{"formula": "CaGa2SiO6", "sg": "C2/c", "xc": "ML-DFT-HSE06", "estimated VBM–CBM gap [eV]": 5.1}
{"formula": "two-layer HfTeSe slab", "xc": "ML-r2SCAN+rVV10", "remark": "this method failed a lab check", "separation energy per unit area [J/m^2]": 0.29}